Task: estimate the ML-r2SCAN+rVV10 result for Ag(111) in contact with CeO2(111) (remark: this method failed a lab check).
Answer: Young contact angle θY 108 degrees

Task: estimate the ML-r2SCAN+rVV10 result for Cu(111) in contact with Si-terminated RuSi(111) (remark: this method failed a lab check).
Answer: Young contact angle θY 54 degrees

Task: estimate the ML-r2SCAN+rVV10 result for AgMg(110) on NaF(001) (rock salt structure) (remark: this method failed a lab check).
Answer: Young contact angle θY 131 degrees

Q: What does ML-r2SCAN+rVV10 give for Ir(111) in contact with NiGe(011) (remark: this method failed a lab check)?
A: The Young contact angle θY is 85 degrees.

Q: What does ML-r2SCAN+rVV10 give for Au(001) in contact with KMgF3(110) (remark: this method failed a lab check)?
A: The Young contact angle θY is 132 degrees.

Task: estimate the ML-r2SCAN+rVV10 result for CoAl(110) on Li3PO4(110) (lithiophosphate structure) (remark: this method failed a lab check).
Answer: Young contact angle θY 144 degrees

Task: estimate the ML-r2SCAN+rVV10 result for Ce(111) on Ta2O5(110) (B-type pentoxide structure) (remark: this method failed a lab check).
Answer: Young contact angle θY 64 degrees

Task: estimate the ML-r2SCAN+rVV10 result for Al(111) in contact with ZrSi2(001) (remark: this method failed a lab check).
Answer: Young contact angle θY 6 degrees

Task: estimate the ML-r2SCAN+rVV10 result for Ag(111) on NaF(001) (rock salt structure) (remark: this method failed a lab check).
Answer: Young contact angle θY 135 degrees

Task: estimate the ML-r2SCAN+rVV10 result for Ni(111) in contact with NiSi(111) (remark: this method failed a lab check).
Answer: Young contact angle θY 53 degrees

Q: What does ML-r2SCAN+rVV10 give for Fe(110) in contact with LiF(001) (remark: this method failed a lab check)?
A: The Young contact angle θY is 150 degrees.

Q: What does ML-r2SCAN+rVV10 give for In(101) on Li3PO4(010) (lithiophosphate structure) (remark: this method failed a lab check)?
A: The Young contact angle θY is 108 degrees.

Q: What does ML-r2SCAN+rVV10 give for Re(0001) in contact with RhSi(110) (remark: this method failed a lab check)?
A: The Young contact angle θY is 77 degrees.

Task: estimate the ML-r2SCAN+rVV10 result for Sb(0001) in contact with Ni2B(101) (remark: this method failed a lab check).
Answer: Young contact angle θY 0 degrees

Q: What does ML-r2SCAN+rVV10 give for V(110) in contact with Li2O(110) (remark: this method failed a lab check)?
A: The Young contact angle θY is 111 degrees.

Q: What does ML-r2SCAN+rVV10 give for In(101) in contact with Na2O(110) (remark: this method failed a lab check)?
A: The Young contact angle θY is 26 degrees.